# Estimates from a network trained on simulations for real and hypothetical materials (not calculations)

Task: estimate the ML-r²SCAN with HSE06's shift result for a-Hf$_{0.79}$Si$_{0.16}$Zr$_{0.05}$O$_x$N$_y$ (N/(N+O) = 0.22) (remark: a learned potential made the glass; this method failed a lab check).
Answer: predicted Tauc gap energy E$_T$ 4.03 eV

Task: estimate the ML-DD-RSH-CAM result for cobalt replacing lithium (Co$_\text{Li}$) in Li$_3$BS$_3$ in No. 62 (remark: further charges may be stable).
Answer: ε(0/1-) − E$_v$ 5.23 eV